Wherever a method is named below, the value is a machine-learned estimate of what it would give, not a calculation or measurement. Some random noise has been added.

For the segregation energy (best interface site versus semiconductor bulk, negative values favour pile-up) for the Hf interstitial located at the Ge(111)/PtGe2 boundary (remark: an idealized interface), the ML-r2SCAN value is -2.6 eV.
ML-r2SCAN puts the segregation energy (final minus initial energy as the dopant leaves the semiconductor interior for the best interface site) for the Cu_i defect at the buried interface of CuTe-covered Si(110) (remark: an idealized interface) at -1.1 eV.
The entry for the Pt_i defect located at the Ge(001)/ErSi boundary (remark: an idealized interface) records the ML-r2SCAN interface segregation energy as about -2.5 eV.
In the ML-r2SCAN description of interstitial Li at the boundary between Si(001) and a film of LaB6 (relaxed from COD 2104747) (remark: an idealized interface), the segregation energy (minimum dopant energy over interface sites minus its energy within the semiconductor) is -0.76 eV.
In this work, the segregation energy per atom (most stable interface position minus a position inside the semiconductor) for interstitial Au at the plane of contact between YB2 (relaxed from COD 1510853) and Si(111) (remark: an idealized interface) at the ML-r2SCAN level is -2.09 eV.
In ML-r2SCAN, the interface segregation energy associated with the Zr2Cu/Si(111) heterointerface hosting N substituting for Si (remark: an idealized interface) is -2.62 eV.
Note that the ML-r2SCAN segregation energy (best interface site versus semiconductor bulk, negative values favour pile-up) for an interface between LaB6 (relaxed from COD 2104747) and Si(001) containing an extra Li atom between lattice sites (remark: an idealized interface) is -0.5 eV.
The entry for the Mn interstitial at the interface of LaSi2 on SiGe(001) (remark: an idealized interface) records the ML-r2SCAN solute segregation energy (energy with the dopant at its preferred interface site less that with it in the semiconductor) as about -1.5 eV.
ML-r2SCAN | S at a site normally held by Si located at the Si(001)/amorphous La0.8Si0.2O1.6 boundary (remark: an idealized interface; a learned potential made the glass) | best-site segregation energy (interface minus semiconductor interior) | -2.18 eV
ML-r2SCAN best-site segregation energy for a single Ge atom replacing Si at the plane of contact between ZrNi3 and Si(001) (remark: an idealized interface): 0.05 eV.
At the ML-r2SCAN level, the segregation energy per atom (most stable interface position minus a position inside the semiconductor) for one Te atom in place of a host Si atom at the boundary between Si(110) and a film of ZrGa (relaxed from COD 1522708) (remark: an idealized interface) is about -1.9 eV.
Evaluating the best-site segregation energy (interface minus semiconductor interior) for an extra vanadium atom between lattice sites at the interface between In and Si(110) (remark: an idealized interface) with ML-r2SCAN gives -0.9 eV.
